Estimates from a network trained on simulations for possibly hypothetical materials (not calculations)

an ML model of a learned potential run on Si0.65Mg0.3Sc0.05O1.218N0.305 glass finished: density = 2.68 g/cm³